# Estimates from a network trained on simulations (not calculations)

Calculations on N<sub>4</sub>NbTi<sub>3</sub> (Pm-3m, No. 221) with ML-r2SCAN yield a modulus of rigidity of 190 GPa.
Calculations on CdCs<sub>2</sub>F<sub>6</sub>Ni (P1, No. 1) with ML-r2SCAN+U yield a hole mass of 5.1 m₀.